Surrogate-model predictions

Formula & Symmetry & Case & Method & Remark & Result \\
\hline
rutile TiO2 & P42/mnm & K-on-Ti substitution as a nearest neighbour of one P atom in place of a host Ti atom & ML-estimated HSE06 & - & binding energy (positive if they attract) (K_Ti(+1) + P_Ti(+1) → K_Ti–P_Ti(+2)) 0.77 eV \\
C & - & interstitial S atom [+2], diamond-cubic & ML-HSE06 & - & migration barrier 2.48 eV \\
monoclinic HfO2 & - & nearest-neighbor pair of a F interstitial and a B atom occupying a Hf site & ML-estimated HSE06 & - & binding energy (positive if they attract) (B_Hf(-2) + F_i(-1) → B_Hf–F_i(-3)) 0.15 eV \\
wurtzite BeO & - & interstitial B atoms in charge state +1 & surrogate HSE06 & - & rate-limiting migration barrier 1.17 eV \\
α-quartz SiO2 & - & N_O-Zn_Si pair & estimated HSE06 & shallow levels aren't counted & +2/+1 charge-state transition energy above the VBM 1.12 eV \\
fluorite CaF2 & - & Na on Ca's site next to interstitial Mn & ML-predicted HSE06 & - & binding energy associated with Na_Ca(-1) + Mn_i(+2) → Na_Ca–Mn_i(+1) 1.35 eV \\
zinc-blende GaAs & F-43m & nearest-neighbor pair of O on the As site and Lu replacing a Ga atom & estimated HSE06 & - & charge-conserving binding energy for Lu_Ga(0) + O_As(-1) → Lu_Ga–O_As(-1) 1.06 eV \\
LaAlO3 & R-3c & interstitial Co in charge state +2, rhombohedral & surrogate r2SCAN & - & hopping barrier for long-range diffusion 2.44 eV \\
wurtzite GaN & - & Cu on Ga's site next to interstitial Be & ML-HSE06 & - & neutral binding energy 7.01 eV \\
ZrO2 & P42/nmc & Pd interstitial, q = 0, tetragonal & estimated HSE06 & - & kinetic barrier to long-range diffusion 1.49 eV \\
Nb & Im-3m & Nb-site Mg with an adjacent Nb vacancy, bcc & ML-predicted r2SCAN & - & long-range migration barrier 0.88 eV \\
HfZrO4 & Pc & Ca substituting for Hf in the first coordination shell of N at an interstitial site, an ordered alloy & surrogate HSE06 & shallow levels aren't counted & ε(-1/-3) above the valence band maximum 2.98 eV \\